| compound | symmetry | case | functional | result |
|---|---|---|---|---|
| BaAg2Al2(103) surface | I4/mmm, no. 139 | - | ML-r2SCAN | adsorption energy of Cl by r2SCAN -2.33 eV |
| Sc2BZr | Cmcm | (010) surface | ML-r2SCAN | adsorption energy of H2O by r2SCAN -1.06 eV |
| Sc3La2Se(01-12) surface | P-3m1, no. 164 | - | an ML model of the study of adsorption in HSE06 (starting from r²SCAN's structures) | adsorption energy of CO by HSE06 -3.38 eV |
| Sc4PtAg3(100) surface | P4/mmm, no. 123 | - | ML-RPBE | adsorption energy of OH by RPBE -2.17 eV |
| Li3Hg(100) surface | Pm-3m, no. 221 | - | ML-r2SCAN | adsorption energy of F by r2SCAN -3.00 eV |
| LiTa3N5(010) surface | Cmcm, no. 63 | - | an ML model of the study of adsorption in HSE06 (starting from r²SCAN's structures) | adsorption energy of Cl by HSE06 -1.86 eV |
| Fe19Ge12 | C2 | (010) surface | ML-RPBE | adsorption energy of H by RPBE -0.47 eV |
| Sr2RuNbO6(110) surface | I4/m, no. 87 | - | ML-RPBE | adsorption energy of OH by RPBE -0.66 eV |
| YF | Cmcm | (021) surface | ML-RPBE | adsorption energy of N by RPBE -2.18 eV |
| CdZnTe2(102) surface | I-42d, no. 122 | - | ML-r2SCAN | adsorption energy of CO by r2SCAN -0.34 eV |
| HgNi(110) surface | Pm-3m, no. 221 | - | ML-RPBE | adsorption energy of O by RPBE 1.15 eV |
| Ca8Mg7In7GePt8(01-12) surface | P3m1, no. 156 | - | ML-RPBE | adsorption energy of N by RPBE -0.12 eV |
| YCoIn(11-21) surface | P-62m, no. 189 | - | ML-r2SCAN | adsorption energy of CO by r2SCAN -2.37 eV |
| HfIrBe | Pmma | (011) surface | ML-RPBE | adsorption energy of C by RPBE 1.50 eV |
| Y3Au4Zn4(100) surface | Immm, no. 71 | - | an ML model of the study of adsorption in HSE06 (starting from r²SCAN's structures) | adsorption energy of H by HSE06 -0.48 eV |
| Mo3Ca3B(111) surface | Fd-3m, no. 227 | - | an ML model of the study of adsorption in HSE06 (starting from r²SCAN's structures) | adsorption energy of S by HSE06 -3.31 eV |